Cs2SeBr6 [Fm-3m] | ML-r²SCAN and r²SCAN+rVV10 | electronic contribution to the dielectric constant: 4.36
ordered Cd₀.₂₅Mg₀.₇₅Te [Pmn2₁, orthorhombic], (100) face | ML-DFT (r2SCAN) | surface energy σ: 0.31 J/m^2
Zr₃Zn/a-ZrO₂ interface | ML-DFT (r2SCAN) (remark: a learned potential made the glass; this method failed a lab check) | effective work function: 3.72 eV
SrHg₂In₂ [Fmmm, orthorhombic] | ML-r²SCAN+rVV10 | estimated energy gap: 0.00 eV
Ta-terminated Ta₂B(001) covered by La(111) | ML-r²SCAN+rVV10 (remark: this method failed a lab check) | work of separation W_sep: 2.83 J/m^2
β-Al₀.₅In₀.₅GaO₃/β-Al₀.₂₅In₀.₅Ga₁.₂₅O₃ heterojunction, strained to β-Al₀.₅In₀.₅GaO₃ (010) | an ML model of a dielectric-dependent hybrid + spin-orbit coupling (remark: this method failed a lab check) | electron barrier from the first layer into the second layer: -0.18 eV
amorphous Pb50Mg50 oxide | ML-r²SCAN+rVV10 (remark: a learned potential made the glass) | elastic modulus (E): 52.0 GPa
Mg₈Co₁₈Sn₆N₃O₄ [Pmmm, orthorhombic] | ML-r²SCAN+rVV10 | K0: 139 GPa
In₀.₂₅Al₀.₇₅N/In₀.₁₂₅Ga₀.₈₇₅N heterojunction, strained to GaN (101̄0) | ML-HSE06 + spin-orbit coupling (remark: this method failed a lab check) | hole barrier from the first layer into the second layer: -0.35 eV
SrHfO₃/CaZr₀.₂₅Sn₀.₇₅O₃ heterojunction, strained to SrSnO₃ (001) | an ML model of a dielectric-dependent hybrid + spin-orbit coupling (remark: this method failed a lab check) | electron barrier from the first layer into the second layer: -1.12 eV
europium(II) fluoride bromide (EuBrF) [P4/nmm, tetragonal], at 300 K | ML-DFT (r2SCAN) | κ_lat without phonon-isotope scattering: 2.25 W/(m K)
barium closo-dodecaborate (BaB₁₂H₁₂) [P31c, trigonal], (21̄1̄2) face | ML-DFT (r2SCAN) | E_vac − E_VBM: 7.45 eV